ML-r²SCAN gives ordered Ti0.5Zr1.5Ni (space group Pmc2_1, #26) a dielectric loss factor ε″ at 633 nm wavelength of 23.2.
ML-r²SCAN gives intermetallic NiRu4Ga (space group C2/m, #12) a dielectric loss factor ε″ at 633 nm wavelength of 40.3.
ML-r²SCAN gives Hf2Pd9Ir (space group P4/mmm) a dielectric loss factor ε″ at 633 nm wavelength of 29.5.
ML-r²SCAN gives intermetallic In6NiPdPt (space group Immm, #71) a dielectric loss factor ε″ at 633 nm wavelength of 17.0.
ML-r²SCAN gives the zirconium cobalt boride Zr2Co5B4 (space group Fmmm, #69) a dielectric loss factor ε″ at 633 nm wavelength of 21.6.
ML-r²SCAN predicts that BaAu2Al2 (space group P4/nmm) has a dielectric loss factor ε″ at 633 nm wavelength of 17.5.
ML-r²SCAN predicts that intermetallic Sc3CoZn2 (space group P4/mmm, #123) has a dielectric loss factor ε″ at 633 nm wavelength of 13.8.
ML-r2SCAN+rVV10 predicts that the silver magnesium antimonide AgMgSb (space group F-43m, #216) has a dielectric loss factor ε″ at 633 nm wavelength of 9.6.
ML-r²SCAN predicts that intermetallic MgTiSn (space group I4/mmm, #139) has a dielectric loss factor ε″ at 633 nm wavelength of 17.6.
ML-r2SCAN+rVV10 gives Ba2LaScO (space group Pmm2) a dielectric loss factor ε″ at 633 nm wavelength of 10.5.
ML-r²SCAN predicts that intermetallic CaScIrMg (space group Amm2, #38) has a dielectric loss factor ε″ at 633 nm wavelength of 15.0.
ML-r²SCAN predicts that intermetallic Y3Al25Au7 (space group P6_3/mmc, #194) has a dielectric loss factor ε″ at 633 nm wavelength of 32.5.
ML-r²SCAN predicts that V4MnAl3 (space group R-3m) has a dielectric loss factor ε″ at 633 nm wavelength of 24.4.
ML-r²SCAN gives Y7Zn3B4Rh4 (space group P2_1/m, #11) a dielectric loss factor ε″ at 633 nm wavelength of 16.6.
ML-r²SCAN predicts that Pt9CuAg2 (space group P4/mmm) has a dielectric loss factor ε″ at 633 nm wavelength of 19.8.
ML-r²SCAN predicts that intermetallic Ta6W5Mo (space group Immm, #71) has a dielectric loss factor ε″ at 633 nm wavelength of 15.6.